Values estimated by a neural network for materials that may not exist

Formula; Method; Remark; Result
junction between β-(Al₀.₂₅Ga₀.₇₅)₂O₃ and β-Al₁.₂₅In₀.₅Ga₀.₂₅O₃ grown on β-Al₂O₃(010); an ML model of a dielectric-dependent hybrid+SOC; this method failed a lab check; valence band offset ΔE_v (positive if lower in β-Al₁.₂₅In₀.₅Ga₀.₂₅O₃) 0.1 eV
amorphous SiO2/HfO2 with an oxide layer of Ti, at 3.6×10¹⁴ cations/cm²; ML-r²SCAN; "a learned potential made the glass; this method failed a lab check; the HfO2 is largely crystalline"; V_th shift -0.09 V